Properties predicted by machine learning:

Calculations on TmBe₃Si₃Au₄ (Pm3̄m) with ML-r2SCAN yield a solar energy absorption of an opaque layer of 45 %.